Ta$_2$NbNi$_8$Ga [P3m1] | ML-r²SCAN | electronic density of states at the Fermi level N(E$_F$): 0.79 per eV per atom
AuSnV2 [Cmmm] | ML-r2SCAN+rVV10 | electronic density of states at the Fermi level N(E$_F$): 0.417 per eV per atom
Y$_2$CoRhGa$_4$ [Amm2] | ML-r²SCAN | electronic density of states at the Fermi level N(E$_F$): 0.660 per eV per atom
Nb$_9$Mg$_3$C$_2$ [P-3m1] | ML-r²SCAN | electronic density of states at the Fermi level N(E$_F$): 0.71 per eV per atom